Machine-learning estimates, not calculations

ML-estimated HSE gives Be on Sn's site next to Sb on Sn's site in rutile SnO2 (P42/mnm) a binding energy (positive if they attract) (Be_Sn(+1) + Sb_Sn(+1) → Be_Sn–Sb_Sn(+2)) of -0.02 eV.
ML-predicted HSE predicts that interstitial tin (Sn_i) diffusion in bixbyite scandium(III) oxide (#206) (q = +4) has a migration barrier of 2.17 eV.
estimated HSE predicts that Hf migration by the interstitial mechanism in Cu2O (Pn-3m) (cuprite, charge 0) has a migration barrier of 0.85 eV.
ML-predicted HSE gives a nearest-neighbor O_Si–O_Ge pair in zincblende SiGe (alloy with ordered site occupancy) (remark: shallow levels aren't counted) a transition level above valence band (+2/0) of 0.43 eV.
surrogate HSE predicts that a nearest-neighbor Br_N–B_Ga pair in gallium(III) nitride (GaN) (remark: shallow levels aren't counted) has a transition level below conduction band (+2/0) of 0.37 eV.
ML-r²SCAN gives interstitial germanium (Ge_i) diffusion in θ-aluminium oxide (#12) (q = +2) a migration barrier of 0.84 eV.
ML-estimated HSE gives a nearest-neighbor Te_C–Mg_C pair in carbon (C) (#227) (remark: shallow levels aren't counted) a transition level above valence band (0/-1) of 4.41 eV.
estimated r²SCAN predicts that diffusion of the Ge_Mg-V_Mg complex in magnesia (MgO) (q = 0) has a migration barrier of 2.64 eV.
ML-estimated HSE gives interstitial aluminum (Al_i) diffusion in monoclinic zirconium oxide (#14) (q = +1) a migration barrier of 2.32 eV.
ML-predicted HSE predicts that a nearest-neighbor Li_i–Ca_B pair in c-boron nitride (remark: shallow levels aren't counted) has a transition level above valence band (+1/0) of 0.61 eV.
surrogate HSE predicts that a nearest-neighbor K_i–H_i pair in sphalerite (zinc(II) sulfide) has a binding energy (positive if they attract) (H_i(-1) + K_i(+1) → H_i–K_i(0)) of 0.95 eV.
surrogate HSE gives interstitial palladium (Pd_i) diffusion in zircon-type hafnium orthosilicate (#141) (q = +4) a migration barrier of 1.21 eV.
estimated HSE gives a nearest-neighbor Mn_i–Cl_C pair in beta-silicon carbide (remark: shallow levels aren't counted) a transition level above valence band (+3/+2) of 0.81 eV.
estimated r²SCAN gives interstitial silicon (Si_i) diffusion in germanium (Ge) (q = +2) a migration barrier of 0.98 eV.
ML-estimated HSE predicts that Ta on In's site next to interstitial Cu in bixbyite In2O3 (Ia-3) has a binding energy (positive if they attract) (Fermi level at mid-gap) of -0.71 eV.
surrogate HSE predicts that a nearest-neighbor N_O–Ca_La pair in hexagonal lanthanum(III) oxide (#164) has a binding energy (positive if they attract) (between neutral defects) of 1.56 eV.